A fitted model's guesses for known or invented materials

According to ML-HSE06 + spin-orbit coupling, the CdTe/Zn<sub>0.125</sub>Cd<sub>0.25</sub>Mg<sub>0.625</sub>Te heterojunction, strained to CdTe (110) (remark: this method failed a lab check) has a band offset CBM(Zn<sub>0.125</sub>Cd<sub>0.25</sub>Mg<sub>0.625</sub>Te) − CBM(CdTe) of 0.54 eV. At the ML-HSE06 + spin-orbit coupling level, In0.5Al0.1875Ga0.3125P/AlAs0.1875Sb0.8125 on InP(001) (remark: this method failed a lab check) shows a band offset CBM(AlAs<sub>0.1875</sub>Sb<sub>0.8125</sub>) − CBM(In<sub>0.5</sub>Al<sub>0.1875</sub>Ga<sub>0.3125</sub>P) of 0.28 eV. At the ML-HSE06 + spin-orbit coupling level, the Ga<sub>0.8125</sub>In<sub>0.1875</sub>As/In<sub>0.75</sub>Ga<sub>0.25</sub>As<sub>0.625</sub>P<sub>0.375</sub> heterojunction, strained to GaAs (001) (remark: this method failed a lab check) shows a band offset CBM(In<sub>0.75</sub>Ga<sub>0.25</sub>As<sub>0.625</sub>P<sub>0.375</sub>) − CBM(In<sub>0.1875</sub>Ga<sub>0.8125</sub>As) of -0.16 eV. According to ML-HSE06 + spin-orbit coupling, the AlP<sub>0.125</sub>As<sub>0.875</sub>/AlAs heterojunction, strained to GaP (110) (remark: this method failed a lab check) has a band offset CBM(AlAs) − CBM(AlAs<sub>0.875</sub>P<sub>0.125</sub>) of 0.00 eV. According to ML-HSE06 + spin-orbit coupling, the Al<sub>0.6875</sub>In<sub>0.3125</sub>P/Ga<sub>0.3125</sub>In<sub>0.6875</sub>As heterojunction, strained to GaAs (001) (remark: this method failed a lab check) has a band offset CBM(In<sub>0.6875</sub>Ga<sub>0.3125</sub>As) − CBM(In<sub>0.3125</sub>Al<sub>0.6875</sub>P) of -0.52 eV. At the ML-HSE06 + spin-orbit coupling level, the Ge<sub>0.78125</sub>Si<sub>0.21875</sub>/ZnSe<sub>0.625</sub>S<sub>0.375</sub> heterojunction, strained to Si<sub>0.46875</sub>Ge<sub>0.53125</sub> (001) (remark: this method failed a lab check) shows a band offset CBM(ZnS<sub>0.375</sub>Se<sub>0.625</sub>) − CBM(Si<sub>0.21875</sub>Ge<sub>0.78125</sub>) of 0.00 eV. At the ML-HSE06 + spin-orbit coupling level, the Ga<sub>0.25</sub>In<sub>0.75</sub>P/In<sub>0.4375</sub>Al<sub>0.5625</sub>As<sub>0.8125</sub>Sb<sub>0.1875</sub> heterojunction, strained to GaAs<sub>0.375</sub>Sb<sub>0.625</sub> (001) (remark: this method failed a lab check) shows a band offset CBM(In<sub>0.4375</sub>Al<sub>0.5625</sub>As<sub>0.8125</sub>Sb<sub>0.1875</sub>) − CBM(In<sub>0.75</sub>Ga<sub>0.25</sub>P) of 0.27 eV. According to ML-HSE06 + spin-orbit coupling, the In<sub>0.5</sub>Al<sub>0.1875</sub>Ga<sub>0.3125</sub>As/Al<sub>0.625</sub>Ga<sub>0.375</sub>As<sub>0.4375</sub>Sb<sub>0.5625</sub> heterojunction, strained to InP (001) (remark: this method failed a lab check) has a band offset CBM(Al<sub>0.625</sub>Ga<sub>0.375</sub>As<sub>0.4375</sub>Sb<sub>0.5625</sub>) − CBM(In<sub>0.5</sub>Al<sub>0.1875</sub>Ga<sub>0.3125</sub>As) of 0.87 eV. According to ML-HSE06 + spin-orbit coupling, the Zn<sub>0.4375</sub>Mg<sub>0.5625</sub>S<sub>0.6875</sub>Te<sub>0.3125</sub>/Ge<sub>0.21875</sub>Si<sub>0.78125</sub> heterojunction, strained to Si (001) (remark: this method failed a lab check) has a band offset CBM(Si<sub>0.78125</sub>Ge<sub>0.21875</sub>) − CBM(Zn<sub>0.4375</sub>Mg<sub>0.5625</sub>S<sub>0.6875</sub>Te<sub>0.3125</sub>) of -0.31 eV. According to ML-HSE06 + spin-orbit coupling, the Ga<sub>0.5625</sub>Al<sub>0.4375</sub>Sb/In<sub>0.25</sub>Al<sub>0.75</sub>As<sub>0.6875</sub>Sb<sub>0.3125</sub> heterojunction, strained to InAs (001) (remark: this method failed a lab check) has a band offset CBM(In<sub>0.25</sub>Al<sub>0.75</sub>As<sub>0.6875</sub>Sb<sub>0.3125</sub>) − CBM(Al<sub>0.4375</sub>Ga<sub>0.5625</sub>Sb) of -0.26 eV. At the ML-HSE06 + spin-orbit coupling level, the Al<sub>0.6875</sub>Ga<sub>0.3125</sub>As<sub>0.75</sub>P<sub>0.25</sub>/AlSb<sub>0.3125</sub>P<sub>0.6875</sub> heterojunction, strained to GaAs (001) (remark: this method failed a lab check) shows a band offset CBM(AlP<sub>0.6875</sub>Sb<sub>0.3125</sub>) − CBM(Al<sub>0.6875</sub>Ga<sub>0.3125</sub>As<sub>0.75</sub>P<sub>0.25</sub>) of -0.20 eV. According to ML-HSE06 + spin-orbit coupling, In0.4375Ga0.5625Sb/AlAs0.125Sb0.875 on InP(110) (remark: this method failed a lab check) has a band offset CBM(AlAs<sub>0.125</sub>Sb<sub>0.875</sub>) − CBM(In<sub>0.4375</sub>Ga<sub>0.5625</sub>Sb) of 0.26 eV. At the ML-HSE06 + spin-orbit coupling level, the Ge/In<sub>0.5</sub>Ga<sub>0.5</sub>As<sub>0.9375</sub>P<sub>0.0625</sub> heterojunction, strained to In<sub>0.625</sub>Al<sub>0.375</sub>As (001) (remark: this method failed a lab check) shows a band offset CBM(In<sub>0.5</sub>Ga<sub>0.5</sub>As<sub>0.9375</sub>P<sub>0.0625</sub>) − CBM(Ge) of -0.04 eV. According to ML-HSE06 + spin-orbit coupling, the In<sub>0.3125</sub>Ga<sub>0.6875</sub>As<sub>0.375</sub>P<sub>0.625</sub>/In<sub>0.125</sub>Ga<sub>0.875</sub>P<sub>0.8125</sub>Sb<sub>0.1875</sub> heterojunction, strained to GaAs<sub>0.875</sub>P<sub>0.125</sub> (001) (remark: this method failed a lab check) has a band offset CBM(In<sub>0.125</sub>Ga<sub>0.875</sub>P<sub>0.8125</sub>Sb<sub>0.1875</sub>) − CBM(In<sub>0.3125</sub>Ga<sub>0.6875</sub>As<sub>0.375</sub>P<sub>0.625</sub>) of 0.24 eV. At the ML-HSE06 + spin-orbit coupling level, the AlP<sub>0.5625</sub>As<sub>0.4375</sub>/Al<sub>0.625</sub>Ga<sub>0.375</sub>As<sub>0.5625</sub>Sb<sub>0.4375</sub> heterojunction, strained to GaAs<sub>0.375</sub>P<sub>0.625</sub> (001) (remark: this method failed a lab check) shows a band offset CBM(Al<sub>0.625</sub>Ga<sub>0.375</sub>As<sub>0.5625</sub>Sb<sub>0.4375</sub>) − CBM(AlAs<sub>0.4375</sub>P<sub>0.5625</sub>) of 0.15 eV. At the ML-HSE06 + spin-orbit coupling level, GaAs0.0625Sb0.9375/Cd0.375Mg0.625S0.4375Se0.5625 on InP(001) (remark: this method failed a lab check) shows a band offset CBM(Cd<sub>0.375</sub>Mg<sub>0.625</sub>S<sub>0.4375</sub>Se<sub>0.5625</sub>) − CBM(GaAs<sub>0.0625</sub>Sb<sub>0.9375</sub>) of -0.25 eV.